Estimated by a model fitted to DFT

[estimated HSE06] bixbyite In2O3, first-neighbour pair formed by the Cr interstitial and S on the O sublattice: binding energy of the +2 complex = 0.19 eV
[estimated HSE06] wurtzite GaN (space group P63mc), nearest-neighbor pair of C replacing a N atom and Ag replacing a Ga atom: binding energy at E_F = the conduction band's bottom = -1.42 eV
[estimated HSE06] 4H-SiC, one Cl atom in place of a host C atom as a nearest neighbour of N at a site normally held by C: complex binding energy for total charge +4 = -1.28 eV
[ML-predicted HSE06] bulk hexagonal BN, substitutional Al on the B site adjacent to Hf on the B sublattice: binding energy when E_F lies at the valence band's top = 0.26 eV
[ML-HSE06] zinc-blende GaAs, Be on Ga's site next to Ge on Ga's site: fixed-charge binding energy (q = 0) = 0.27 eV
[ML-predicted HSE06] polar orthorhombic HfO2, B-on-Hf substitution adjacent to the Ta_Hf substitutional defect: energy gain upon B_Hf(-1) + Ta_Hf(-3) → B_Hf–Ta_Hf(-4) = 0.2 eV
[ML-HSE06] α-quartz SiO2, Be on Si's site next to interstitial Cr: binding energy (positive if they attract) (Be_Si(0) + Cr_i(+2) → Be_Si–Cr_i(+2)) = 2.71 eV
[estimated HSE06] Ge-I, F_Ge-Mn_i complex: binding energy (positive if they attract) (F_Ge(-1) + Mn_i(+1) → F_Ge–Mn_i(0)) = 2.04 eV
[surrogate HSE06] β-Si3N4, B_Si-La_Si complex: pair binding energy at total charge -2 = -0.06 eV
[surrogate HSE06] bulk 2H-WSe2, Be-on-W substitution immediately neighbouring N substituting for Se: binding energy at E_F = mid-gap = -0.38 eV
[ML-predicted HSE06] rock-salt MgO, Re on Mg's site next to Re on Mg's site: neutral binding energy = 1.24 eV
[estimated HSE06] α-quartz GeO2 (space group P3121), complex of an As atom occupying an O site and Hf at a Ge site: charge-neutral pair binding energy = 0.13 eV